Estimated by a model fitted to DFT

theta-Al2O3 [C2/m], 1NN complex of the V_Al defect with C substituting for O | ML-estimated HSE06 | pair binding energy at total charge +1: 6.39 eV
monoclinic ZrO2 [P21/c], vacancy of O next to interstitial N | surrogate HSE06 (remark: shallow levels aren't counted) | location of ε(+5/+4) above the valence band edge: 0.86 eV
baddeleyite-type HfO2, Na on Hf's site next to interstitial H | surrogate HSE06 | binding energy of the complex formed via Na_Hf(-1) + H_i(+1) → Na_Hf–H_i(0): 0.87 eV
GaN, interstitial Cr, q = 0, wurtzite | ML-estimated HSE06 | migration barrier: 1.76 eV
4H-SiC [P63mc], complex of a Cu interstitial and an O atom at an interstitial site | estimated HSE06 | binding energy (positive if they attract) (Cu_i(+1) + O_i(0) → Cu_i–O_i(+1)): 0.85 eV
beta-Si3N4, Mn in place of one Si atom beside Fe at a Si site | ML-predicted HSE06 | binding energy at E_F = the conduction band's bottom: -1.68 eV
diamond cubic Si [Fd-3m], Ni_i interstitial beside an I atom occupying a Si site | ML-estimated HSE06 | binding energy evaluated at the valence band's top: -0.08 eV
beta-Ga2O3 [C2/m], first-neighbour pair formed by Cd on the Ga sublattice and an interstitial Ga atom | ML-estimated HSE06 | pair binding energy for a Fermi level at the conduction band's bottom: 0.76 eV
rock-salt MgO, complex of the O vacancy and a vacant O site | estimated HSE06 | fixed-charge binding energy (q = +3): -0.71 eV
crystalline InGaZnO4, with Ga and Zn ordered in rows, Ag in place of one Ga atom paired with a vacant Zn site | surrogate HSE06 (remark: shallow levels aren't counted) | (-3/-4) level measured from the valence band maximum: 2.54 eV
low quartz (silica), interstitial F adjacent to interstitial vanadium | surrogate HSE06 | binding energy (positive if they attract) (F_i(-1) + vanadium_i(0) → F_i–vanadium_i(-1)): 0.46 eV